Surrogate-model predictions

## holmium monosulfide (100) (Fm-3m) grown on silicon disulfide (010) (Ibam)
estimated r2SCAN+rVV10 results
remark: this method failed a lab check: work of separation
work of separation W_sep: 0.66 J m-2

## indium bismuthide (001) (P4/nmm) grown on iron platinum (001) (P4/mmm)
estimated r2SCAN+rVV10 results
work of separation W_sep: 2.12 J m-2

## I4/mcm Ta2B(101) on R-3 ZnSnF6(01-12)
estimated r2SCAN+rVV10 results
remark: this method failed a lab check: work of separation
work of separation W_sep: 3.07 J m-2

## magnesium niobate (010) (Pbcn) grown on NiSi3P4(102) (I-42m)
estimated r2SCAN+rVV10 results
work of separation W_sep: 1.06 J m-2

## cesium auride (110) (Pm-3m) grown on beryllium sulfide (110) (F-43m)
estimated r2SCAN+rVV10 results
work of separation W_sep: 0.49 J m-2

## Pd(111) on Ti2N(101) (anti-rutile structure)
estimated r2SCAN+rVV10 results
remark: this method has passed no lab check, and failed one on pairs that react
work of separation W_sep: 4.1 J m-2

## P63/mcm Ti5Si3(0001) on I4/mmm NbPd3(101)
estimated r2SCAN+rVV10 results
work of separation W_sep: 4.6 J m-2

## gadolinium tantalate (010) (P2/c) grown on samarium oxysulfide (0001) (P-3m1)
estimated r2SCAN+rVV10 results
work of separation W_sep: 1.25 J m-2